Estimates, from a fitted model

# ML-estimated indentation hardness [gigapascals]; ML-estimated modulus of compression [GPa]
GeSbRh: 7.6 133
ErB2Pt2: 8.1 190
AlCu3: 3.04 131
Ge1.928Sb1.78As0.04Te4.64Pb0.613: 0.82 38.9
Cs2Ga3: 1.74 22.7
V0.9Ru0.1B2: 23.9 256
Ru0.79Mn2.21: 4.92 135
Cu1.1Pt0.83Ni0.112Pd0.028Bi0.97S2.96: 1.54 59
ZrNb4C5: 24.1 276
Al0.922Ge0.104Ni0.8961Rh0.0779: 7.8 163
Ti0.82Ta0.1Si0.0216Al1.0584: 4.58 116
Hf5Se3: 3.75 79
Sm0.03Y0.97InCu: 4.06 79
CrCoNiGe: 5.2 183
Tm3Sn4NO11: 10.8 181
ErNi3B2: 12.1 188
Ti4NbFeSiC5: 15.3 219
Al3Fe2: 5.5 135
Fe2Se3: 1.77 34.4
Pr3Zn7B2: 4.77 82
Ge31O17: 4.25 38.7
YCrSi0.4B3.6: 23.4 196
V0.2Ti0.8B2: 27.7 248
TiAgDy: 2.00 75
IrCl2O (P21/c): 2.92 35.2
Ti0.97Zr0.03: 2.00 104
Cu0.05Te2.9As1.87P0.03 (C2/m): 1.61 29.4
HfNbTiVCa: 2.88 79
Cu1.1Ni0.83Pd0.14F0.2425Bi0.7275S2.96 (P2_12_12_1): 2.00 62
La2CdGe2: 3.88 68
Ta0.48V0.52C: 32.0 309
Tl3PO3: 1.47 26.3